Machine-learning estimates, not calculations

According to ML-HSE06, Re on Ga's site next to interstitial Co in zinc-blende GaAs (F-43m) has a pairing energy (energy cost of separating the pair) for neutral pair from neutral constituents of 0.77 eV.
According to ML-estimated HSE06, the In–Nb complex (InGe–NbGe) in alpha-quartz germanium dioxide has a pairing energy (energy cost of separating the pair) for (In$_{\mathrm{Ge}}$–Nb$_{\mathrm{Ge}}$)$^{2+}$ from In$_{\mathrm{Ge}}^{+}$ + Nb$_{\mathrm{Ge}}^{+}$ of -0.08 eV.